## RhPSe (space group P213, no. 198)
ML-r2SCAN results
remark: without LO-TO splitting
highest Γ-point phonon frequency: 400 cm^-1

## AgSe4Br5 (space group C2221)
ML-HSEsol results
remark: without LO-TO splitting
highest Γ-point phonon frequency: 281 cm^-1

## arsenopyrite (FeAsS)
ML-HSEsol results
remark: without LO-TO splitting
highest Γ-point phonon frequency: 468 cm^-1

## NbS (space group P-6m2)
ML-r2SCAN results
remark: without LO-TO splitting
highest Γ-point phonon frequency: 363 cm^-1

## Rb9PuSi3Mo3O22 (space group Pm, no. 6)
ML-PBEsol+U results
remark: without LO-TO splitting
highest Γ-point phonon frequency: 1030 cm^-1

## LiYSe2O8 (space group I-4, no. 82)
ML-r2SCAN results
remark: without LO-TO splitting
highest Γ-point phonon frequency: 870 cm^-1

## V(SO4)F (space group C2/c)
ML-r2SCAN+U results
remark: without LO-TO splitting
highest Γ-point phonon frequency: 1185 cm^-1

## Cu2Ti (space group P6/mmm, no. 191)
ML-r2SCAN results
remark: without LO-TO splitting
highest Γ-point phonon frequency: 279 cm^-1

## Li6Sr3Ta2O11 (space group Pmma)
ML-r2SCAN results
remark: without LO-TO splitting
highest Γ-point phonon frequency: 811 cm^-1

## Ti2MgB13N3 (space group P63/mmc, no. 194)
ML-r2SCAN results
remark: without LO-TO splitting
highest Γ-point phonon frequency: 1156 cm^-1

## NaKS (space group Pnma, no. 62)
ML-r2SCAN+rVV10 results
remark: without LO-TO splitting
highest Γ-point phonon frequency: 244 cm^-1

## Ca4PbCl10 (space group Fddd)
ML-r2SCAN+rVV10 results
remark: without LO-TO splitting
highest Γ-point phonon frequency: 259 cm^-1

## CeAs3Ga4O12 (space group R32, no. 155)
ML-r2SCAN+U results
remark: without LO-TO splitting
highest Γ-point phonon frequency: 829 cm^-1

## Pd2CaBa7O12 (space group R32, no. 155)
ML-r2SCAN results
remark: without LO-TO splitting
highest Γ-point phonon frequency: 535 cm^-1

## Zn9Ta4Ca3O22 (space group P21, no. 4)
ML-r2SCAN results
remark: without LO-TO splitting
highest Γ-point phonon frequency: 812 cm^-1

## Fe2NbLiP2 (space group Pmma, no. 51)
ML-r2SCAN results
remark: without LO-TO splitting
highest Γ-point phonon frequency: 457 cm^-1

## Ra2CaScAlO6 (space group C2/m)
ML-r2SCAN0 results
remark: without LO-TO splitting
highest Γ-point phonon frequency: 767 cm^-1

## CuBi2S3 (space group P-1, no. 2)
ML-r2SCAN+rVV10 results
remark: without LO-TO splitting
highest Γ-point phonon frequency: 303 cm^-1

## BaMg2Ge2MoF14 (space group P-31m, no. 162)
ML-r2SCAN+U results
remark: without LO-TO splitting
highest Γ-point phonon frequency: 568 cm^-1

## Cu2B2Se3O (space group C2)
ML-r2SCANh results
remark: without LO-TO splitting
highest Γ-point phonon frequency: 888 cm^-1

## K2TeBr6 (space group P21/c, no. 14)
ML-r2SCAN+rVV10 results
remark: without LO-TO splitting
highest Γ-point phonon frequency: 198 cm^-1

## Li3Be2ZnAs3 (space group C2/m)
ML-r2SCAN results
remark: without LO-TO splitting
highest Γ-point phonon frequency: 529 cm^-1

## BeSnAs2 (space group I-42d)
ML-HSEsol results
remark: without LO-TO splitting
highest Γ-point phonon frequency: 547 cm^-1

## Hg2ZnTe3 (space group Cc, no. 9)
ML-r2SCAN+rVV10 results
remark: without LO-TO splitting
highest Γ-point phonon frequency: 172 cm^-1